Estimated by a model fitted to DFT

ML-estimated r2SCAN+rVV10 predicts that β-W(100)/hexagonal Nb3Se4(10-10) has an interface separation energy of 2.65 J/m2.
ML-estimated r2SCAN+rVV10 predicts that tetragonal CoPt(100)/tetragonal Ba4As2O(001) (remark: this method failed a lab check: work of separation) has an interface separation energy of 1.81 J/m2.
ML-estimated r2SCAN+rVV10 predicts that face-centered cubic Ni(100)/fcc Au(110) has an interface separation energy of 3.17 J/m2.
ML-estimated r2SCAN+rVV10 predicts that cubic Laves phase YNi2(100)/SiO2(001) (P4_12_12) (remark: this method failed a lab check: work of separation) has an interface separation energy of 4.27 J/m2.
ML-estimated r2SCAN+rVV10 gives hexagonal Sr(10-10)/orthorhombic Mo2C(111) an interface separation energy of 2.25 J/m2.
ML-estimated r2SCAN+rVV10 predicts that orthorhombic V2C(010)/rhombohedral YOF(0001) (remark: this method failed a lab check: work of separation) has an interface separation energy of 1.24 J/m2.
ML-estimated r2SCAN+rVV10 predicts that Sr(001) on an O-terminated PdCoO2(0001) substrate (remark: this method has passed no lab check, and failed one on pairs that react) has a work of interfacial separation per unit area of 4.45 J/m2.
ML-estimated r2SCAN+rVV10 gives tetragonal CuAlS2(101)/tetragonal InGaP2(112) [zincblende (110)] an interface separation energy of 0.95 J/m2.
ML-estimated r2SCAN+rVV10 gives orthorhombic V3B4(110)/monoclinic BiS2(10-1) (remark: this method failed a lab check: work of separation) an interface separation energy of 2.25 J/m2.
ML-estimated r2SCAN+rVV10 predicts that tetragonal BiOF(001)/orthorhombic Gd3NbO7(010) has an interface separation energy of 1.18 J/m2.
ML-estimated r2SCAN+rVV10 gives orthorhombic BaPd(111)/delafossite PtCoO2(01-12) an interface separation energy of 1.71 J/m2.
ML-estimated r2SCAN+rVV10 gives Ba(110) on Ti2N(101) (anti-rutile structure) (remark: this method has passed no lab check, and failed one on pairs that react) a work of interfacial separation per unit area of 1.52 J/m2.